{"formula": "Ca2HfSn3Br14 (calcium hafnium tin bromide)", "sg": "No. 1", "xc": "ML-G0W0 with spin-orbit coupling", "estimated bandgap [eV]": 4.3}
{"formula": "La3BiS6 (lanthanum bismuth sulfide)", "sg": "No. 31", "xc": "ML-HSE06+D3", "estimated bandgap [eV]": 1.9}
{"formula": "Tl2TcO4 (thallium technetium oxide)", "sg": "No. 62", "xc": "ML-GW (G₀W₀@r2SCAN)", "estimated bandgap [eV]": 3.2}
{"formula": "GeSe3Sr2", "sg": "No. 15", "xc": "ML-HSE06", "estimated bandgap [eV]": 2.7}
{"formula": "Y7AlS5 (yttrium aluminum sulfide)", "sg": "No. 63", "xc": "ML-HSE06", "estimated bandgap [eV]": 0.0}
{"formula": "CsDyCdTe3 (cesium dysprosium cadmium telluride)", "sg": "No. 63", "xc": "ML-DD-RSH-CAM with spin-orbit coupling", "remark": "4f levels left out", "estimated bandgap [eV]": 2.4}
{"formula": "intermetallic AgIr2", "sg": "No. 194", "xc": "ML-HSE06", "estimated bandgap [eV]": 0.0}
{"formula": "Ba9O11Sb2Sn5", "sg": "No. 193", "xc": "ML-GW (G₀W₀@HSE06)", "estimated bandgap [eV]": 1.7}
{"formula": "CsLiRu2O8 (cesium lithium ruthenium oxide)", "sg": "No. 12", "xc": "ML-HSE06", "estimated bandgap [eV]": 1.1}
{"formula": "RbNaRe2O8 (rubidium sodium rhenium oxide)", "sg": "No. 8", "xc": "ML-HSE06", "estimated bandgap [eV]": 5.7}
{"formula": "Sr3Sc2MoO9", "sg": "C2/m", "xc": "ML-HSE06", "estimated bandgap [eV]": 3.2}
{"formula": "Ba2Cu7O9 (barium copper oxide)", "sg": "No. 131", "xc": "ML-HSE06", "estimated bandgap [eV]": 2.2}